{"formula": "Mg2Au5Ga", "sg": "Pbam", "xc": "ML-DFT-r2SCAN", "predicted band gap [eV]": 0.00}
{"formula": "lithium lanthanum germanide LiLa2Ge6", "sg": "P2_1/m", "xc": "ML-DFT-r2SCAN", "predicted band gap [eV]": 0.00}
{"formula": "strontium tin germanide Sr6Sn2Ge", "sg": "Cm", "xc": "ML-DFT-r2SCAN", "predicted band gap [eV]": 0.36}
{"formula": "manganese cobalt phosphide MnCo2P", "sg": "Fm-3m", "xc": "ML-DFT-r2SCAN", "predicted band gap [eV]": 0.00}
{"formula": "As2Ni2Ga", "sg": "Immm", "xc": "ML-DFT-r2SCAN", "predicted band gap [eV]": 0.00}
{"formula": "intermetallic ScTh2SnNi", "sg": "P4/mmm", "xc": "ML-DFT-r2SCAN", "predicted band gap [eV]": 0.00}
{"formula": "intermetallic Zr12InGaBi3", "sg": "P-6m2", "xc": "ML-DFT-r2SCAN", "predicted band gap [eV]": 0.00}
{"formula": "Ce3EuO4Cl4", "sg": "Pmm2", "xc": "ML-r2SCAN+U+rVV10", "predicted band gap [eV]": 0.00}